Values estimated by a neural network (not first-principles results):

[ML-DFT (r2SCAN)] LiPtAgSn2 (I-4m2, #119): plasma frequency ωp = 6.11 eV
[ML-DFT (r2SCAN)] Zr2PdBi (P21/m): plasma frequency ωp = 2.76 eV
[ML-DFT (r2SCAN)] ScMgNi2 (Fm-3m, #225): plasma energy ħω_p (r2SCAN) = 6.11 eV
[ML-DFT (r2SCAN)] Zr3Pt2Ga (P-3m1, #164): plasma frequency ωp = 3.28 eV
[ML-DFT (r2SCAN)] Sr3Mo4Zn2 (Amm2, #38): plasma frequency ωp = 2.57 eV
[ML-DFT (r2SCAN)] CoPd3Pt2 (Cmmm, #65): plasma frequency ωp = 5.71 eV
[ML-DFT (r2SCAN)] MnZn3 (Pmc21): plasma frequency ωp = 4.17 eV
[ML-DFT (r2SCAN)] Ag3CdAl2 (P3m1, #156): plasma frequency ωp = 6.71 eV
[ML-DFT (r2SCAN)] YRh3Ge2 (Pmn2_1, #31): plasma frequency ωp = 2.76 eV
[ML-r2SCAN+rVV10] IrTeSe4 (C2/m, #12): plasma frequency ωp = 2.62 eV
[ML-DFT (r2SCAN)] BaIn4F12 (Im-3m, #229): plasma frequency ωp = 3.08 eV
[ML-DFT (r2SCAN)] Sc4HfRh (P4/mmm, #123): plasma frequency ωp = 2.94 eV